# Output of a DFT surrogate for materials that may not exist (not simulated directly)

the zabuyelite-type Li₂CO₃(001)/Ni(001) interface was studied in ML-r2SCAN+rVV10 (remark: this method failed a lab check), where its interfacial work of separation equals 0.54 J/m^2.
the TaN-terminated TaN(11−21) (ε-TaN type)/Pb(001) interface was studied in ML-r2SCAN+rVV10 (remark: this method failed a lab check), where its interfacial work of separation equals 1.44 J/m^2.
the Co2Si-type Ni₂Si(100)/Pt(001) interface was studied in ML-r2SCAN+rVV10 (remark: this method failed a lab check), where its interfacial work of separation equals 4.16 J/m^2.
Within ML-r2SCAN+rVV10, the molybdenum disilicide-type MoSi₂(101)/Ga(010) interface (remark: this method failed a lab check) is found to have an interfacial work of separation of 2.37 J/m^2.
Within ML-r2SCAN+rVV10, the MnP-type NiGe(210)/Re(0001) interface (remark: this method failed a lab check) is found to have an interfacial work of separation of 3.34 J/m^2.
the lithium niobate-type LiNbO₃(11−20)/Ag(001) interface was studied in ML-r2SCAN+rVV10 (remark: this method failed a lab check), where its interfacial work of separation equals 0.65 J/m^2.
Within ML-r2SCAN+rVV10, Rh(111) on LaAlO3(10−10) (rhombohedral perovskite structure) (remark: this method failed a lab check) is found to have an interfacial work of separation of 1.25 J/m^2.
the orthorhombic perovskite-type NaTaO₃(120)/Ag(001) interface was studied in ML-r2SCAN+rVV10 (remark: this method failed a lab check), where its interfacial work of separation equals 0.49 J/m^2.
Within ML-r2SCAN+rVV10, the rock salt-type KCl(001)/Pb(111) interface (remark: this method failed a lab check) is found to have an interfacial work of separation of 0.23 J/m^2.
Within ML-r2SCAN+rVV10, the caesium chloride-type RuSi(110)/Co(0001) interface (remark: this method failed a lab check) is found to have an interfacial work of separation of 4.06 J/m^2.
Within ML-r2SCAN+rVV10, the matlockite-type LaOCl(001)/Cr(110) interface (remark: this method failed a lab check) is found to have an interfacial work of separation of 0.74 J/m^2.
the monoclinic tungsten trioxide-type WO₃(010)/Ir(001) interface was studied in ML-r2SCAN+rVV10 (remark: this method failed a lab check), where its interfacial work of separation equals 0.82 J/m^2.
Within ML-r2SCAN+rVV10, the α-MoB-type MoB(112)/Sn(100) interface (remark: this method failed a lab check) is found to have an interfacial work of separation of 2.02 J/m^2.
the Zr-terminated orthorhombic perovskite-type SrZrO₃(010)/In(101) interface was studied in ML-r2SCAN+rVV10 (remark: this method failed a lab check), where its interfacial work of separation equals 0.70 J/m^2.
Within ML-r2SCAN+rVV10, the pseudobrookite-type Ta₃N₅(011)/Ni(111) interface (remark: this method failed a lab check) is found to have an interfacial work of separation of 2.05 J/m^2.
Cr(110) on Si3N4(0001) (α-silicon nitride structure) was studied in ML-r2SCAN+rVV10 (remark: this method failed a lab check), where its interfacial work of separation equals 3.05 J/m^2.
Within ML-r2SCAN+rVV10, the wurtzite-type GaN(11−20)/Cd(0001) interface (remark: this method failed a lab check) is found to have an interfacial work of separation of 0.96 J/m^2.
Within ML-r2SCAN+rVV10, the tugarinovite-type WO₂(100)/Pt(111) interface (remark: this method failed a lab check) is found to have an interfacial work of separation of 2.09 J/m^2.
Within ML-r2SCAN+rVV10, the rhombohedral trifluoride-type AlF₃(11−20)/Pb(001) interface (remark: this method failed a lab check) is found to have an interfacial work of separation of 0.20 J/m^2.
Within ML-r2SCAN+rVV10, the rutile-type ZnF₂(110)/Fe(110) interface (remark: this method failed a lab check) is found to have an interfacial work of separation of 1.05 J/m^2.
Within ML-r2SCAN+rVV10, the CuAl2-type Ni₂B(101)/AgMg(110) interface (remark: this method failed a lab check) is found to have an interfacial work of separation of 2.97 J/m^2.
the Si₃N₄(0001) (β-silicon nitride type)/Ce(111) interface was studied in ML-r2SCAN+rVV10 (remark: this method failed a lab check), where its interfacial work of separation equals 2.88 J/m^2.
the TiSi₂(001) (C54 type)/Ni(111) interface was studied in ML-r2SCAN+rVV10 (remark: this method failed a lab check), where its interfacial work of separation equals 4.45 J/m^2.
the X1 oxyorthosilicate-type La₂SiO₅(−101)/Li(110) interface was studied in ML-r2SCAN+rVV10 (remark: this method failed a lab check), where its interfacial work of separation equals 0.97 J/m^2.
Within ML-r2SCAN+rVV10, the anti-rutile-type Ti₂N(101)/Rh(001) interface (remark: this method failed a lab check) is found to have an interfacial work of separation of 4.64 J/m^2.
Within ML-r2SCAN+rVV10, the Mo-terminated A15-type Mo₃Si(001)/Pd(111) interface (remark: this method failed a lab check) is found to have an interfacial work of separation of 4.35 J/m^2.
the wurtzite-type AlN(10−10)/TiAl(101) interface was studied in ML-r2SCAN+rVV10 (remark: this method failed a lab check), where its interfacial work of separation equals 2.56 J/m^2.
the rock salt-type SrO(110)/La(001) interface was studied in ML-r2SCAN+rVV10 (remark: this method failed a lab check), where its interfacial work of separation equals 1.59 J/m^2.
Within ML-r2SCAN+rVV10, the SiC(10−10) (4H type)/Ag(001) interface (remark: this method failed a lab check) is found to have an interfacial work of separation of 2.10 J/m^2.
Cu3Au(111) on Ti-ended Ti2AlN(0001) (211 MAX structure) was studied in ML-r2SCAN+rVV10 (remark: this method failed a lab check), where its interfacial work of separation equals 4.26 J/m^2.
RuAl(110) on MgAl2O4(001) (spinel structure) was studied in ML-r2SCAN+rVV10 (remark: this method failed a lab check), where its interfacial work of separation equals 0.86 J/m^2.
the TiO₂(101) (rutile type)/Os(0001) interface was studied in ML-r2SCAN+rVV10 (remark: this method failed a lab check), where its interfacial work of separation equals 1.67 J/m^2.